Approximate values from a learned model for known or invented materials:

ML-r²SCAN run on Ge2SbO6 (P42/mnm, no. 136), (201) surface finished: work function φ = 5.13 eV
ML-r²SCAN run on OsAsSe (P21/c, no. 14) finished: incompressibility = 166 GPa